Rough figures, taken from calculations and perturbed at random

With approximate HSE06, we obtain for the C–Si complex (C_{O}–Si_{Hf}) in baddeleyite-type hafnium oxide (remark: C_O–Si_Hf(+6) has rearranged away from the named sites; C_O–Si_Hf(+6) may not be converged; the host may rearrange around C_O(+6); C_O(+6) may not be converged) a binding energy (positive if they attract) (C_O(+6) + Si_Hf(0) → C_O–Si_Hf(+6)) of 2.79 eV.